{"formula": "Nb3Te2", "sg": "C2/m", "xc": "ML-DFT-r2SCAN", "modulus of rigidity [GPa]": 37}
{"formula": "PbTiAs", "sg": "P4/nmm", "case": "(001) facet", "xc": "an ML model of the study of adsorption in HSE06+D4 (starting from r²SCAN's structures)", "adsorption energy of chlorine from HSE06 with the D4 dispersion correction [eV]": -0.7}